According to ML-r²SCAN, BaPd6As2 (space group P4/mmm) has an absorption cross section per unit volume of a small sphere in water from 700 to 1350 nm of 5.85 μm²/μm³.
According to ML-r²SCAN, MnAu8 (space group I4/mmm) has an absorption cross section per unit volume of a small sphere in water from 700 to 1350 nm of 2.57 μm²/μm³.
At the ML-r²SCAN level, Ca6EuSe5 (space group C2/m) shows an absorption cross section per unit volume of a small sphere in water from 700 to 1350 nm of 5.57 μm²/μm³.
At the ML-r²SCAN level, Y3Zn2Au (space group P4/mmm) shows an absorption cross section per unit volume of a small sphere in water from 700 to 1350 nm of 7.12 μm²/μm³.